Surrogate-model predictions

| Crystal | Method | Remark | Work of separation [J m-2] |
|---|---|---|---|
| Co2FeAl (111) (Fm-3m) on a Mg2Sn (111) (Fm-3m) substrate | ML-predicted r2SCAN+rVV10 | this method failed a lab check: work of separation | 2.3 |
| NiSb2 (101) (Pnnm) on a Rh2S3 (100) (Pbcn) substrate | ML-predicted r2SCAN+rVV10 | this method failed a lab check: work of separation | 1.69 |